In place of calculations or measurements, all entries below give a machine-learned model's estimate of what the named method would yield. Some random noise has been added.

Next is the nearest-neighbour configuration of interstitial Ti and a single Ge atom replacing Al in zinc-blende AlAs, where estimated HSE06 puts the neutral-pair binding energy (positive when the pair is more stable than its separate neutral parts) at about 0.2 eV.
The estimated HSE06 defect-defect binding energy for monoclinic HfO2 with the Mn_i defect sitting right next to Bi on the O sublattice (remark: all defects neutral) is 2.7 eV.
If you need the pair binding energy (energy of the isolated neutral defects minus that of the neutral pair) for Y substituting for La next to interstitial N in La2O3, estimated HSE06 gives 0.83 eV.
The pairing energy (isolated neutral defects minus neutral pair, positive if bound) for a pair of adjacent defects in InGaAs2 (P-4m2) comprising Li on the In sublattice and Ru at an interstitial site, according to estimated HSE06, is 1.4 eV.
Note that the estimated HSE06 binding energy (energy released when two neutral defects form a neutral pair) for a pair of adjacent defects in zircon, ZrSiO4 comprising an extra Cl atom between lattice sites and a vacancy left by a missing Si atom is about 8.29 eV.
Estimated HSE06 | SnO (P4/nmm) containing Pd at an interstitial site and Nb at an interstitial site as nearest neighbours | pair binding energy (neutral charge states, negative if unbound) | about 1.0 eV
If estimated HSE06 is used for one Mo atom adsorbed on the sheet and Ga on the W sublattice side by side in monolayer WS2, the resulting neutral-state binding energy is 3.2 eV.
Here the pairing energy (isolated neutral defects minus neutral pair, positive if bound) for Zr on the W sublattice next to an added Au atom on top of the layer in monolayer WS2 is given by estimated HSE06 as about 1.35 eV.
Within estimated HSE06, the binding energy (cost of moving the two defects far apart, all species neutral) for Cu occupying one Zn site and one Pt atom in place of a host Zn atom in adjacent positions in the ZnSe (F-43m) lattice comes to 1.9 eV.
System: a single Cd atom replacing Hf and an empty Hf lattice site side by side in polar orthorhombic HfO2 (remark: all defects neutral); functional: estimated HSE06; pairwise binding energy: about 0.3 eV.
As for a single Si vacancy in the first coordination shell of the Bi-on-Zr substitution in ZrSiO4, the association energy (energy released on pairing, with all species neutral) with estimated HSE06 comes out at 4.4 eV.
